Predictions of a model fitted to DFT.

According to ML-HSE06+SOC, the In$_{0.3125}$Al$_{0.5}$Ga$_{0.1875}$N–Al$_{0.4375}$Ga$_{0.5625}$N heterointerface, pseudomorphic on AlN(0001) (remark: this method failed a lab check) has an electron barrier from the first layer into the second of 1.01 eV.